Surrogate-model predictions for known or invented materials (not first-principles results).

According to ML-r2SCAN+rVV10, Rb4Na2Ti3Te9 [P-1] (remark: without LO-TO splitting) has a highest zone-center phonon of 313 cm-1.
According to ML-HSE06, C9H12N2O3S [P-1] has an estimated band gap of 4.03 eV.